a film of YNi2(111) on hexagonal Si3N4(10-10) was studied in ML-r²SCAN+rVV10 with HSE06 band edges (remark: this method failed a lab check), where its φBn equals 3.23 eV.
Fm-3m PtIn2(111) on P21/c NdPO4(001) was studied in ML-r²SCAN+rVV10 with HSE06 band edges (remark: this method failed a lab check; 4f levels left out), where its φBn equals 3.04 eV.
a film of TiW(110) [bcc (110)] on KBr(100) was studied in ML-r²SCAN+rVV10 with HSE06 band edges (remark: this method failed a lab check), where its φBn equals 0.91 eV.
Within ML-r²SCAN+rVV10 with HSE06 band edges, a film of NdS(100) on SnF4(001) (remark: this method failed a lab check; 4f levels left out) is found to have a φBn of -0.07 eV.
Within ML-r²SCAN+rVV10 with HSE06 band edges, a film of HfB2(10-11) on SrWO4(001) (remark: this method failed a lab check) is found to have a φBn of 1.26 eV.
Within ML-r²SCAN+rVV10 with HSE06 band edges, a film of LaTe(100) on Cs2GeF6(111) (remark: this method failed a lab check) is found to have a φBn of 0.65 eV.
Within ML-r²SCAN+rVV10 with HSE06 band edges, a film of TaB2(0001) on CdAs2(110) (remark: this method failed a lab check) is found to have a φBn of 0.11 eV.
a film of Ti5Si4(001) on HoAuSn(100) was studied in ML-r²SCAN+rVV10 with HSE06 band edges (remark: this method failed a lab check; 4f levels left out), where its φBn equals 0.22 eV.
Within ML-r²SCAN+rVV10 with HSE06 band edges, a film of Pb(110) on Cu2HgSiS4(010) (remark: this method failed a lab check) is found to have a φBn of 0.29 eV.
a film of Ti5Se4(100) on BeTe(110) was studied in ML-r²SCAN+rVV10 with HSE06 band edges (remark: this method failed a lab check), where its φBn equals 0.91 eV.
a film of ZrH2(112) on hexagonal MoTe2(0001) was studied in ML-r²SCAN+rVV10 with HSE06 band edges (remark: this method failed a lab check), where its φBn equals 0.23 eV.
Within ML-r²SCAN+rVV10 with HSE06 band edges, a film of ScPt3(110) on cubic GeTe(100) (remark: this method failed a lab check) is found to have a φBn of 0.44 eV.
Within ML-r²SCAN+rVV10 with HSE06 band edges, R-3m Bi3Se4(0001) on Pm-3m BaSnO3(100) (remark: this method failed a lab check) is found to have a φBn of 0.73 eV.
a film of Ni(100) on Ga3PO7(11-20) was studied in ML-r²SCAN+rVV10 with HSE06 band edges (remark: this method failed a lab check), where its φBn equals 1.80 eV.
Within ML-r²SCAN+rVV10 with HSE06 band edges, a film of TiSe(10-10) on HfSe2(0001) (remark: this method failed a lab check) is found to have a φBn of 0.12 eV.
C2/m TaSb2(001) on P63/mmc LiO(0001) was studied in ML-r²SCAN+rVV10 with HSE06 band edges (remark: this method failed a lab check), where its φBn equals 2.83 eV.
Within ML-r²SCAN+rVV10 with HSE06 band edges, a film of WTe2(001) on YOF(01-12) (remark: this method failed a lab check) is found to have a φBn of 3.74 eV.
a film of Th(110) on Ca2SnO4(010) was studied in ML-r²SCAN+rVV10 with HSE06 band edges (remark: this method failed a lab check), where its φBn equals 0.36 eV.
Within ML-r²SCAN+rVV10 with HSE06 band edges, a film of RhTe(10-11) on cubic La2O3(110) (remark: this method failed a lab check) is found to have a φBn of 2.43 eV.
Within ML-r²SCAN+rVV10 with HSE06 band edges, I4/mmm TiAl3(112) on I41/amd ThSiO4(100) (remark: this method failed a lab check) is found to have a φBn of 2.07 eV.
a film of Ag(111) on ErNiSb(110) was studied in ML-r²SCAN+rVV10 with HSE06 band edges (remark: this method failed a lab check; 4f levels left out), where its φBn equals 0.23 eV.
Within ML-r²SCAN+rVV10 with HSE06 band edges, Fm-3m Pd(110) on F-43m ScPtSb(110) (remark: this method failed a lab check) is found to have a φBn of 0.91 eV.
a film of Ho(10-11) on KTaO3(110), coincidence cell 2 was studied in ML-r²SCAN+rVV10 with HSE06 band edges (remark: this method failed a lab check; 4f levels left out), where its φBn equals -0.27 eV.
Within ML-r²SCAN+rVV10 with HSE06 band edges, a film of Al(110) on In4Sn3O12(001) (remark: this method failed a lab check) is found to have a φBn of -0.65 eV.